# Learned estimates of DFT results (not calculations)

Q: What does ML-DFT (r2SCAN) give for Y2Mg3Pt2 [Cmmm, #65]?
A: The plasma frequency is 4.38 eV.

Task: estimate the ML-DFT (r2SCAN) result for RaLaCu2O5 [P4/mmm, #123].
Answer: plasma frequency 1.82 eV

Q: What does ML-DFT (r2SCAN) give for Mg2Ti4Ga2Sb4W3 [P4/mbm, #127]?
A: The plasma frequency is 2.06 eV.

Task: estimate the ML-DFT (r2SCAN) result for Dy5U3Cu3Ni2Sb7 [Fmm2, #42].
Answer: plasma frequency 1.35 eV

Q: What does ML-DFT (r2SCAN) give for HfTi2Ga2 [I4/mmm, #139]?
A: The plasma frequency is 3.56 eV.

Task: estimate the ML-DFT (r2SCAN) result for Sc2MgZn8 [Immm, #71].
Answer: plasma frequency 4.38 eV

Q: What does ML-DFT (r2SCAN) give for B7AsPd6W9 [Cmm2, #35]?
A: The plasma frequency is 2.78 eV.

Task: estimate the ML-DFT (r2SCAN) result for LuAu2Zn [P222, #16].
Answer: plasma energy in r2SCAN 4.49 eV

Task: estimate the ML-DFT (r2SCAN) result for La2MgCu3Ga4 [P-4m2].
Answer: plasma frequency 4.74 eV

Task: estimate the ML-DFT (r2SCAN) result for Ta3Al5ZnCu4Ni2 [P31m, #157].
Answer: plasma frequency 2.13 eV

Task: estimate the ML-DFT (r2SCAN) result for Zr3GaPdIn3 [P-6, #174].
Answer: plasma frequency 2.89 eV

Q: What does ML-DFT (r2SCAN) give for DyIrGe [Pnma, #62]?
A: The plasma frequency is 2.76 eV.

Task: estimate the ML-DFT (r2SCAN) result for Lu5Si4 [P2_1/c, #14].
Answer: plasma frequency 1.90 eV

Q: What does ML-DFT (r2SCAN) give for La2PdZn5 [Cmcm, #63]?
A: The plasma frequency is 3.05 eV.

Task: estimate the ML-DFT (r2SCAN) result for Mg2Ga3Sn [P6_3/mmc, #194].
Answer: plasma frequency 6.79 eV

Task: estimate the ML-DFT (r2SCAN) result for Pd4CuGaAl [Pm, #6].
Answer: plasma frequency 5.83 eV